OsZnSi (osmium zinc silicide) (space group Fdd2), (110) face
functional: ML-r²SCAN
surface formation energy: 2.00 J m-2

Sc4AlC2S(20-21) surface (space group P-6m2)
functional: ML-GGA-PBEsol
surface formation energy: 1.33 J m-2

CaPtRh2O6 (calcium platinum rhodium oxide) (space group Cmmm), (131) face
functional: ML-r²SCAN
surface formation energy: 1.51 J m-2

Pd8Au3 intermetallic (space group C2/m), (40-3) face
functional: ML-r²SCAN
surface formation energy: 1.42 J m-2

La4CN(100) surface (space group P-1)
functional: ML-r²SCAN
surface formation energy: 0.55 J m-2

Sc6RuSb2 (space group P-62m), (11-20) surface
functional: ML-r²SCAN
surface formation energy: 1.08 J m-2

La6As5Se(20-1) surface (space group C2/m)
functional: ML-r²SCAN
surface formation energy: 0.83 J m-2

Zr2GeSiS2(001) surface (space group P-4m2)
functional: ML-GGA-PBEsol
surface formation energy: 0.50 J m-2

ZrMgZn10 (space group Pmmm), (100) surface
functional: ML-r²SCAN
surface formation energy: 1.18 J m-2

ZnPtO3 (zinc platinum oxide) (space group P21/c), (001) face
functional: ML-r²SCAN
surface formation energy: 1.57 J m-2

SrMg5Ga2 intermetallic (space group Immm), (130) face
functional: ML-r²SCAN
surface formation energy: 0.77 J m-2

ZrSnO3 (zirconium tin oxide) (space group Pnnm), (110) face
functional: ML-r2SCAN+rVV10
surface formation energy: 0.70 J m-2

K2Cr3O10 (potassium chromium oxide) (space group P-42m), (001) face
functional: ML-r²SCAN
surface formation energy: 0.17 J m-2

In3AlO6 (indium aluminum oxide) (space group R-3), (10-11) face
functional: ML-r²SCAN
surface formation energy: 1.49 J m-2

Sr4Ti5Si4O22(31-1) surface (space group C2/m)
functional: ML-r²SCAN
surface formation energy: 1.13 J m-2

Ta7WGe16 (tantalum tungsten germanide) (space group P222), (001) face
functional: ML-r²SCAN
surface formation energy: 1.52 J m-2

CrGeS3(0001) surface (space group R-3)
functional: ML-r2SCAN+rVV10
surface formation energy: 0.14 J m-2

AlMoO4 (aluminum molybdenum oxide) (space group P21/c), (210) face
functional: ML-r2SCAN+U
surface formation energy: 1.24 J m-2

Sr2YTaO6 (strontium yttrium tantalum oxide) (space group Fm-3m), (111) face
functional: ML-r²SCAN
surface formation energy: 1.51 J m-2

CaFeF5 (space group P21/c), (10-2) surface
functional: ML-r2SCAN+U
surface formation energy: 0.47 J m-2

Ag2CoV2S6 (space group C2/m), (31-2) surface
functional: ML-r²SCAN
surface formation energy: 0.33 J m-2

MgZrRh intermetallic (space group Pnma), (001) face
functional: ML-r²SCAN
surface formation energy: 1.32 J m-2

Sr7MgF16 (strontium magnesium fluoride) (space group Fm-3m), (331) face
functional: ML-r²SCAN
surface formation energy: 0.56 J m-2

K2CdCl4 (potassium cadmium chloride) (space group Pbam), (010) face
functional: ML-r²SCAN
surface formation energy: 0.22 J m-2

Hf7ZrSi7MoPt7(100) surface (space group F-43m)
functional: ML-r²SCAN
surface formation energy: 2.18 J m-2

Rh2InAl4 intermetallic (space group I4/mmm), (301) face
functional: ML-r²SCAN
surface formation energy: 1.28 J m-2

Ca4La5Sn2Bi4 intermetallic (space group P4/n), (001) face
functional: ML-r2SCAN+rVV10
surface formation energy: 0.78 J m-2

Pt(NO3)2(010) surface (space group C2/c)
functional: ML-r2SCAN+U+rVV10
surface formation energy: 0.26 J m-2

BaLaHf3Os2HgS(001) surface (space group P4/nmm)
functional: ML-r²SCAN
surface formation energy: 0.31 J m-2

CsInSb (cesium indium antimonide) (space group P63/mmc), (0001) face
functional: ML-r2SCAN+rVV10
surface formation energy: 0.32 J m-2

ScCoO2 (space group R-3m), (10-17) surface
functional: ML-r²SCAN
surface formation energy: 1.04 J m-2

CaZnN2 (calcium zinc nitride) (space group R-3m), (10-14) face
functional: ML-GGA-PBEsol
surface formation energy: 0.54 J m-2